Properties predicted by machine learning for possibly hypothetical materials

Task: estimate the ML-r2SCAN result for Be4B6O12S (I-43m, #217).
Answer: estimated minimum direct energy gap 7.59 eV